{"formula": "SrAu2SbGe", "sg": "P4/nmm", "xc": "ML-r²SCAN", "transverse contraction ratio": 0.374}
{"formula": "triclinic C3Ca2Cr", "sg": "P-1", "xc": "ML-r²SCAN", "vibrational Helmholtz free energy at 100 K [meV atom⁻¹]": 72.8}